Approximate values: calculated results with some random noise added.

The conduction band discontinuity ΔE$_{c}$ (positive if higher in KTaO$_{3}$) that approximate dielectric-dependent hybrid + SOC assigns to the barium stannate/potassium tantalate heterojunction, strained to NdScO$_{3}$ (001) (remark: this method failed a lab check: barrier for electrons) is 0.5 eV.
The approximate dielectric-dependent hybrid + SOC conduction band discontinuity ΔE$_{c}$ (positive if higher in BiAl$_{0.25}$Sc$_{0.75}$O$_{3}$) for the interface of SrSnO3 with BiAl0.25Sc0.75O3 on PrScO3(001) (remark: this method failed a lab check: barrier for electrons) is 0.35 eV.
Question: For the Si$_{0.53125}$Ge$_{0.40625}$Sn$_{0.0625}$/Si$_{0.25}$Ge$_{0.75}$ heterojunction, strained to Si$_{0.25}$Ge$_{0.75}$ (001), what is the conduction band discontinuity ΔE$_{c}$ (positive if higher in Si$_{0.25}$Ge$_{0.75}$) in approximate HSE06 + SOC? Answer: 0.2 eV.
Density functional theory with approximate HSE06 + SOC puts the conduction band discontinuity ΔE$_{c}$ (positive if higher in GaAs) for the Hg$_{0.1875}$Mg$_{0.8125}$S/gallium arsenide heterojunction, strained to GaAs (110) (remark: this method failed a lab check: barrier for electrons) at about -0.1 eV.
Question: For the magnesium selenide/Zn$_{0.625}$Mg$_{0.375}$Se heterojunction, strained to InP (001), what is the conduction band discontinuity ΔE$_{c}$ (positive if higher in Zn$_{0.625}$Mg$_{0.375}$Se) in approximate HSE06 + SOC? Answer: -0.45 eV.
The entry for the In$_{0.6875}$Ga$_{0.3125}$As$_{0.4375}$Sb$_{0.5625}$/In$_{0.25}$Al$_{0.75}$As$_{0.625}$Sb$_{0.375}$ heterojunction, strained to InAs (001) records the approximate HSE06 + SOC conduction band discontinuity ΔE$_{c}$ (positive if higher in In$_{0.25}$Al$_{0.75}$As$_{0.625}$Sb$_{0.375}$) as 0.80 eV.
